Compound	Method	Remark	n-type barrier height [eV]
monolayer arsenene/Cu(111)	ML-r2SCAN+rVV10 with HSE06 band edges	this method failed a lab check	0.65
monolayer ZrS₃/Td-MoTe₂	ML-r2SCAN+rVV10 with HSE06 band edges	this method failed a lab check	0.25
monolayer GaS/AuAl₂(111)	ML-r2SCAN+rVV10 with HSE06 band edges	this method failed a lab check	0.58
monolayer SnSe₂/Os(101̄0)	ML-r2SCAN+rVV10 with HSE06 band edges	this method failed a lab check	0.39
monolayer MoSSe (S side down)/MoSi₂(110)	ML-r2SCAN+rVV10 with HSE06 band edges	this method failed a lab check	0.38
monolayer MoS₂/CuZn(110)	ML-r2SCAN+rVV10 with HSE06 band edges	this method failed a lab check	0.47
monolayer GeSe/Au(110)	ML-r2SCAN+rVV10 with HSE06 band edges	this method failed a lab check	0.95
monolayer WS₂/AuIn₂(111)	ML-r2SCAN+rVV10 with HSE06 band edges	this method failed a lab check	0.56
monolayer BiOCl/Hf(0001)	ML-r2SCAN+rVV10 with HSE06 band edges	this method failed a lab check	0.33
monolayer h-BN/Ti(101̄0)	ML-r2SCAN+rVV10 with HSE06 band edges	this method failed a lab check	1.81
monolayer ZrSe2 on TaSe2	ML-r2SCAN+rVV10 with HSE06 band edges	this method failed a lab check	0.64
monolayer PtS₂/Ru(101̄0)	ML-r2SCAN+rVV10 with HSE06 band edges	this method failed a lab check	1.60
monolayer ZrS₂/AuAl₂(111)	ML-r2SCAN+rVV10 with HSE06 band edges	this method failed a lab check	0.36
monolayer MoSSe (Se side down)/Zr(101̄0)	ML-r2SCAN+rVV10 with HSE06 band edges	this method failed a lab check	0.82
monolayer WSe₂/CoSi₂(110)	ML-r2SCAN+rVV10 with HSE06 band edges	this method failed a lab check	0.86
monolayer GeS on Ag(100)	ML-r2SCAN+rVV10 with HSE06 band edges	this method failed a lab check	0.78